{"formula": "Pnnm OsSb2(110) on Cmc21 HfGeTe4(010)", "xc": "ML-r2SCAN+rVV10 with HSE06 band edges", "hole barrier from OsSb2 into HfGeTe4 [eV]": -0.57}
{"formula": "cubic NaI(100)/cubic SiC2N4(100) interface", "xc": "ML-r2SCAN+rVV10 with HSE06 band edges", "hole barrier from NaI into SiC2N4 [eV]": 0.73}
{"formula": "cubic SrO(100)/cubic Si(100) interface, lattice match 3", "xc": "ML-r2SCAN+rVV10 with HSE06 band edges", "hole barrier from SrO into Si [eV]": -2.99}
{"formula": "monoclinic ZnSiO3(100)/tetragonal SnO2(100) interface, lattice match 2", "xc": "ML-r2SCAN+rVV10 with HSE06 band edges", "hole barrier from ZnSiO3 into SnO2 [eV]": 0.61}